Output of a DFT surrogate for real and hypothetical materials (not calculations):

We ran ML-r2SCAN on TiPtCuAu in I-4m2 and found that its shear modulus is 66 GPa. When HfSiS(001) on top of Ta$_2$O$_5$(100) is calculated with ML-r2SCAN+rVV10 with HSE06 band edges (remark: this method failed a lab check), the electron Schottky barrier is 0.6 eV.